Estimates for ideal, clean interfaces

PdCoO$_{2}$(01$\bar{1}$2)/cubic cadmium sulfide (100) interface by ML-r2SCAN+rVV10 (remark: this method failed a lab check: work of separation) => work of interfacial separation 1.3 J/m^2
Re(0001) on NbB(010) (CrB structure) by ML-r2SCAN+rVV10 (remark: this method has passed no lab check, and failed one on pairs that react) => work of separation (WoS) 4.8 J/m^2
I-42m Cu2CdGeTe4(110) on Fm-3m PbS(110) by ML-r2SCAN+rVV10 => work of interfacial separation 0.7 J/m^2
titanium dioxide (101) [P4$_{2}$/mnm]/barium metasilicate (001) interface by ML-r2SCAN+rVV10 => work of interfacial separation 1.1 J/m^2
ruthenium(0001)/tantalum(110) interface by ML-r2SCAN+rVV10 => work of interfacial separation 5.8 J/m^2
chromium monoboride (111)/A15 tungsten(100) interface by ML-r2SCAN+rVV10 => work of interfacial separation 5.6 J/m^2
ytterbium(100)/zirconium disilicide (001) interface by ML-r2SCAN+rVV10 => work of interfacial separation 2.2 J/m^2
strontium metatantalate (100)/strontium metaniobate (010) interface by ML-r2SCAN+rVV10 => work of interfacial separation 1.9 J/m^2
dihafnium silicide (101)/CaZnF$_{4}$(001) interface by ML-r2SCAN+rVV10 (remark: this method failed a lab check: work of separation) => work of interfacial separation 1.7 J/m^2
R-3m PdCoO2(01-12) on Cmcm NiB(010) by ML-r2SCAN+rVV10 => work of interfacial separation 2 J/m^2
copper indium diselenide (101)/hexagonal molybdenum disulfide (0001) interface by ML-r2SCAN+rVV10 => work of interfacial separation 0.2 J/m^2
praseodymium(0001)/tungsten diphosphide (021) interface by ML-r2SCAN+rVV10 => work of interfacial separation 3.3 J/m^2
HoHg(110)/magnesium diboride (10$\bar{1}$1) interface by ML-r2SCAN+rVV10 => work of interfacial separation 2.2 J/m^2
tantalum(110) in contact with Hf-terminated hafnium diboride (0001) (aluminium diboride structure) by ML-r2SCAN+rVV10 (remark: this method has passed no lab check, and failed one on pairs that react) => work of separation (WoS) 5 J/m^2
V$_{3}$Sn(100)/ditantalum silicide (101) interface by ML-r2SCAN+rVV10 => work of interfacial separation 4.5 J/m^2
HfIr$_{3}$(100)/ThNi$_{2}$(10$\bar{1}$1) interface by ML-r2SCAN+rVV10 => work of interfacial separation 4.8 J/m^2